Predictions of a model fitted to DFT for possibly hypothetical materials

Within ML-r2SCAN+rVV10, orthorhombic LiAlO2 (lithium aluminate) (Pmn21) (at 300 K) is found to have a lattice thermal conductivity without isotope scattering of 34 W m-1 K-1.